Surrogate-model predictions

Calculations on B2 TiTc (100)/cubic SrTl (110) with ML-r2SCAN+rVV10 yield a work of interfacial separation of 2.3 J m-2.
Calculations on tetragonal MoSi2 (101)/half-Heusler ZrCoBi (110) with ML-r2SCAN+rVV10 (remark: this method failed a lab check: work of separation) yield a work of interfacial separation of 2.8 J m-2.
With ML-r2SCAN+rVV10, we obtain for tetragonal Ta2Ni (101)/SiO2 (001) [P4_12_12] (remark: this method failed a lab check: work of separation) a work of interfacial separation of 2.9 J m-2.
With ML-r2SCAN+rVV10, we obtain for trigonal GeO2 (01-11)/cubic Ag2O (100) a work of interfacial separation of 1.6 J m-2.
Calculations on NaTaO3 (120) covered by CuAu (101) with ML-r2SCAN+rVV10 (remark: this method failed a lab check: a work of adhesion's change between two substrates) yield a work of separation (WoS) of 0.5 J m-2.
With ML-r2SCAN+rVV10, we obtain for SrMoO3 (110) covered by Cu (001) (remark: this method has passed no lab check, and failed one on pairs that react) a work of separation (WoS) of 1.5 J m-2.
With ML-r2SCAN+rVV10, we obtain for cubic CaF2 (111)/cubic BAs (111)B a work of interfacial separation of 0.9 J m-2.
With ML-r2SCAN+rVV10, we obtain for B2 TbMg (100)/scheelite-type SrZnF4 (001) (remark: this method failed a lab check: work of separation) a work of interfacial separation of 3 J m-2.
With ML-r2SCAN+rVV10, we obtain for hexagonal CdS (0001)A/α-GaGeTe (0001) a work of interfacial separation of 0.2 J m-2.
With ML-r2SCAN+rVV10, we obtain for tetragonal Na2HgO2 (110)/tetragonal HgCdTe2 (100) [zincblende (110)] a work of interfacial separation of 0.4 J m-2.
Calculations on P63/mmc V2GaC(10-10) on Im-3m Na(100) with ML-r2SCAN+rVV10 yield a work of interfacial separation of 0.9 J m-2.
Calculations on cubic RuAl (100)/cubic BaO (100) with ML-r2SCAN+rVV10 (remark: this method failed a lab check: work of separation) yield a work of interfacial separation of 1.5 J m-2.
With ML-r2SCAN+rVV10, we obtain for Pnma GdGaO3(100) on Fm-3m GeTe(110) a work of interfacial separation of 0.5 J m-2.
Calculations on Fm-3m ZrN(100) on Pmmn Cu3Al(001) with ML-r2SCAN+rVV10 yield a work of interfacial separation of 2.1 J m-2.
With ML-r2SCAN+rVV10, we obtain for monoclinic Ir4Si5 (001)/monoclinic TaSb2 (001) a work of interfacial separation of 3 J m-2.
With ML-r2SCAN+rVV10, we obtain for hexagonal YGa2 (10-11)/B2 VTc (111) a work of interfacial separation of 3.4 J m-2.